Output of a DFT surrogate for known or invented materials (not simulated directly).

Task: estimate the ML-r2SCAN meta-GGA result for SrAg2SiSeTe3 [P1].
Answer: static dielectric constant 16.2

Q: What does ML-r2SCAN+U and HSE06 give for FeAu3O6 [C2/m]?
A: The static dielectric constant is 11.0.

Q: What does ML-r2SCAN meta-GGA give for Mg2SiS4 [P21/c]?
A: The static dielectric constant is 9.7.

Q: What does ML-r2SCAN meta-GGA give for C18H20CuN6O8 [P-1]?
A: The static dielectric constant is 4.49.